Within ML-DFT-r2SCAN, Cs3BiO4 (C2/m) is found to have an integrated intensity of the strongest infrared absorption band of 649 km/mol.
Sr6TiO8 (Fm-3m) was studied in ML-PBEsol+U, where its integrated intensity of the strongest infrared absorption band equals 5421 km/mol.